{"formula": "Rb2C2S5", "sg": "C2/c", "xc": "ML-r²SCANh", "remark": "without LO-TO splitting", "highest zone-center phonon [cm-1]": 1079}
{"formula": "CoCa2Si2O7", "sg": "Pnnm", "xc": "ML-r²SCAN+U", "remark": "without LO-TO splitting", "highest zone-center phonon [cm-1]": 1051}
{"formula": "CrS2H", "sg": "Pnma", "xc": "ML-r²SCAN", "remark": "without LO-TO splitting", "highest zone-center phonon [cm-1]": 2023}
{"formula": "Fe2Rb3F9", "sg": "P6_3/mmc", "xc": "ML-r²SCAN+U", "remark": "without LO-TO splitting", "highest zone-center phonon [cm-1]": 586}
{"formula": "Sn3ZrO8", "sg": "Immm", "xc": "ML-HSE06", "remark": "without LO-TO splitting", "highest zone-center phonon [cm-1]": 777}
{"formula": "Mn3Rb2Se4", "sg": "Ibam", "xc": "ML-r²SCAN+rVV10", "remark": "without LO-TO splitting", "highest zone-center phonon [cm-1]": 255}
{"formula": "CaZnSi2B2O9", "sg": "C2/c", "xc": "ML-r²SCAN", "remark": "without LO-TO splitting", "highest zone-center phonon [cm-1]": 1200}
{"formula": "CaFr2At4", "sg": "I4/mmm", "xc": "ML-r²SCAN+rVV10", "remark": "without LO-TO splitting", "highest zone-center phonon [cm-1]": 170}
{"formula": "VSi2O6", "sg": "C2", "xc": "ML-r²SCAN+U", "remark": "without LO-TO splitting", "highest zone-center phonon [cm-1]": 1123}
{"formula": "EuCeLi4Ge2O8", "sg": "P-3m1", "xc": "ML-PBEsol+U", "remark": "without LO-TO splitting", "highest zone-center phonon [cm-1]": 778}
{"formula": "K2HgSb4PbO14", "sg": "P2_1", "xc": "ML-r²SCAN", "remark": "without LO-TO splitting", "highest zone-center phonon [cm-1]": 764}
{"formula": "InGaTe2", "sg": "P-42m", "xc": "ML-r²SCANh", "remark": "without LO-TO splitting", "highest zone-center phonon [cm-1]": 212}
{"formula": "Hf4ZnC2Sb", "sg": "P-6m2", "xc": "ML-r²SCAN", "remark": "without LO-TO splitting", "highest zone-center phonon [cm-1]": 542}
{"formula": "MnMg3GeN4", "sg": "P2_1", "xc": "ML-r²SCAN", "remark": "without LO-TO splitting", "highest zone-center phonon [cm-1]": 716}
{"formula": "CdTiTeO6", "sg": "Pbca", "xc": "ML-r²SCAN", "remark": "without LO-TO splitting", "highest zone-center phonon [cm-1]": 794}
{"formula": "SrAgScSeS2", "sg": "Cmcm", "xc": "ML-r²SCAN", "remark": "without LO-TO splitting", "highest zone-center phonon [cm-1]": 293}